Surrogate-model predictions

ML-predicted HSE06 run on 4H-SiC (space group P63mc), nearest-neighbor pair of Mg substituting for Si and a B atom occupying a C site (remark: shallow levels aren't counted) finished: +1/0 level relative to the VBM = 0.43 eV
estimated HSE06 run on monoclinic HfO2, arsenic replacing an oxygen atom next to titanium in place of one hafnium atom finished: complex binding energy for total charge +1 = 0.97 eV
ML-HSE06 run on alpha-Al2O3, complex of a carbon-for-aluminum substitution and a vanadium interstitial finished: pairing energy for Fermi level at the valence band maximum (energy cost of separating the pair) = -0.16 eV